Estimates, from a fitted model

Columns: ML-estimated static dielectric constant ε(0); ML-estimated bulk modulus [GPa]; ML-estimated thermal conductivity λ [W/(m K)]; ML-estimated rigidity modulus [gigapascals]
Ru₀.₄Pd₀.₆S₁.₉₆ 15.0 65 13.9 32.7
Rb2CS3 6.6 14.4 0.98 6.0
Sr0.08Ca1.92RuO4 13.0 127 3.47 45.8
YbNbPtO6 19.0 164 4.19 67
C₂EuKS₆ 9.2 23.7 1.39 10.9
B₄BaBi₂O₁₀ 12.4 46.0 1.63 29.0
Ba₂Fe₂H₈O₁₁Si₄ 7.5 49.8 1.87 27.1
Y₁.₉₁Zn₀.₀₉Ru₂O₇ 16.9 198 4.00 81
Eu₂S₃ 15.9 81 1.92 33.7
Ca₁.₇Ba₀.₃Ag₃NbO₆ 17.1 93 1.29 33.1
Bi₄Sn₃Te₁₂ (I4̄3d, No. 220) 147 33.3 0.68 17.5
Br₂Er₂MoO₄ 12.1 57 2.78 30.6
P21/c La2MgPtO6 17.5 156 3.54 70
Ca3MnNb2O9 30.5 148 1.91 71
Fm-3m Mg0.41Be0.59O 9.4 188 32.6 136
K₁.₁₇Na₀.₈₃TeO₄ 7.3 45.9 2.22 24.4